Surrogate-model predictions

compound	space group	system	functional	remark	result
monoclinic HfO2	P21/c	nearest-neighbour configuration of substitutional I on the O site and W at a site normally held by Hf	surrogate HSE06	shallow levels aren't counted	transition level above valence band (+7/+5) 0.12 eV
InGaZnO4	P2/m	nearest-neighbor pair of tungsten at a gallium site and phosphorus substituting for oxygen, an ordered alloy	ML-HSE06	shallow levels aren't counted	+8/+6 thermodynamic level (from VBM) 0.55 eV
Hf0.5Zr0.5O2 in hafnia's polar orthorhombic form, with Hf and Zr in alternate (001) planes	-	Lu on Hf's site next to N on O's site	ML-HSE06	shallow levels aren't counted	+2/+1 charge-state transition energy above the VBM 1.86 eV